A fitted model's guesses for known or invented materials

monolayer PtS2 on RhTe2; ML-r²SCAN+rVV10 with HSE06 band edges (remark: this method failed a lab check); n-type Schottky barrier height: 0.88 eV